Surrogate-model predictions

We ran ML-predicted HSE06 on a P_C substitution paired with a Na_i interstitial in cubic diamond (C) and found that its equilibrium binding energy at the conduction band's bottom is 1.75 eV. When a complex of Re substituting for Zn and interstitial Mn in zinc-blende ZnS is calculated with ML-estimated HSE06, the complex binding energy for total charge 0 is 1.17 eV. When the Ti_Ga-Zn_Ga complex in wurtzite GaN is calculated with ML-HSE06, the binding energy evaluated at mid-gap is 0.62 eV. We ran ML-estimated HSE06 on C substituting for Hf next to Te substituting for O in monoclinic HfO2 and found that its binding energy (attraction positive) for C_Hf(+2) + Te_O(+6) → C_Hf–Te_O(+8) is 3.35 eV. When a nearest-neighbor pair of a Mn atom at an interstitial site and a Fe_i interstitial in diamond cubic Si is calculated with ML-estimated HSE06, the association energy for Fe_i(0) + Mn_i(0) → Fe_i–Mn_i(0) is 0.57 eV. When a complex of substitutional Cl on the Si sublattice and a Mn_Si substitution in 4H-SiC is calculated with ML-HSE06, the pair binding energy (Cl_Si(+1) + Mn_Si(0) → Cl_Si–Mn_Si(+1)) is 1.17 eV. When arsenic at a boron site paired with substitutional magnesium on the boron sublattice in cubic BN is calculated with estimated HSE06, the binding energy of the complex formed via As_B(+2) + Mg_B(-1) → As_B–Mg_B(+1) is 1.55 eV. We ran estimated HSE06 on the nearest-neighbour pair of an empty O lattice site and the Cl_i defect in cubic Y2O3 (remark: shallow levels aren't counted) and found that its transition level for +2/+1 relative to the VBM is 1.46 eV. We ran ML-estimated r2SCAN on Cu hopping via vacancies in TiO2 [P42/mnm] (rutile, on Ti's site, paired with a vacancy of Ti, charge -6) and found that its migration enthalpy is 1.61 eV. We ran ML-predicted HSE06 on a complex of a Ca_In substitution and iodine on the phosphorus site in zinc-blende InP and found that its binding energy (positive if they attract) (between neutral defects) is 2 eV. When Br(O) diffusing via V(O) in the +1 charge state in Al2O3 (θ-phase) is calculated with estimated r2SCAN, the migration enthalpy is 4.32 eV. When C in place of one O atom paired with Mn at a Ga site in beta-Ga2O3 is calculated with ML-estimated HSE06, the Fermi-level-dependent binding energy at the conduction band's bottom is -0.71 eV.